Estimates for ideal, clean interfaces

According to ML-predicted r2SCAN+rVV10, the Y₃Ge₅ (011) [Fdd2]/TaIr₃ (100) [Pm3̄m] interface has a work of separation of 4.5 J/m².
At the ML-predicted r2SCAN+rVV10 level, the Cu (110) [Fm3̄m]/As₂Te₃ (001) [C2/m] interface (remark: this method failed a lab check: work of separation) shows a work of separation of 1.6 J/m².
At the ML-predicted r2SCAN+rVV10 level, P-3m1 TiSe2(0001) on P-62m Pd2Ge(10-10) shows a work of separation of 1 J/m².
According to ML-predicted r2SCAN+rVV10, Ir (111) deposited on Si-terminated Mo₅Si₃ (110) (remark: this method has passed no lab check, and failed one on pairs that react) has a work of separation of 4.3 J/m².
According to ML-predicted r2SCAN+rVV10, the Nb₅B₆ (010) [Cmmm]/TaSi₂ (101̄0) [P6₄22] interface has a work of separation of 4.4 J/m².
According to ML-predicted r2SCAN+rVV10, Pm-3m PaIr3(100) on P212121 GeF2(011) (remark: this method failed a lab check: work of separation) has a work of separation of 2.2 J/m².
According to ML-predicted r2SCAN+rVV10, the Nb₂B₃ (010) [Cmcm]/Pd₃P₂S₈ (0001) [P3̄m1] interface (remark: this method failed a lab check: work of separation) has a work of separation of 2.3 J/m².
At the ML-predicted r2SCAN+rVV10 level, the Sb₂Te₃ (0001) [R3̄m]/Li₂CeN₂ (0001) [P3̄m1] interface shows a work of separation of 0.5 J/m².